Rough figures, taken from calculations and perturbed at random

approximate HSE06 run on β-Ga2O3, Mg-on-Ga substitution adjacent to Be substituting for Ga finished: binding energy of the pair in charge state 0 = 0.66 eV
approximate HSE06 run on polar orthorhombic HfO2 in Pca21, interstitial H atom and Y on the Hf sublattice on neighbouring sites finished: binding energy (attraction positive) for Y_Hf(-1) + H_i(+1) → Y_Hf–H_i(0) = 0.2 eV
approximate HSE06 run on Si-I, tin replacing a silicon atom paired with a copper interstitial finished: energy gain upon Sn_Si(0) + Cu_i(0) → Sn_Si–Cu_i(0) = -0.1 eV
approximate hybrid DFT (HSE06) run on 4H-SiC in P63mc, vanadium (V, which isn't a vacancy) on Si's site next to interstitial H finished: binding energy Eb (vanadium_Si⁰ + Hᵢ¹⁻ → (vanadium_Si–Hᵢ)¹⁻, positive if bound) = 0.92 eV